Machine-learning estimates.

Crystal & Space group & Method & Result \\
\hline
hexagonal Br$_{9}$InMnPuRb$_{3}$ & P6$_{3}$mc & ML-r2SCAN+U+rVV10 & net moment 0.44 μB per atom \\
trigonal LaO$_{6}$ScW & P$\bar{3}$1c & ML-r2SCAN & gap slope with pressure 8 meV/GPa \\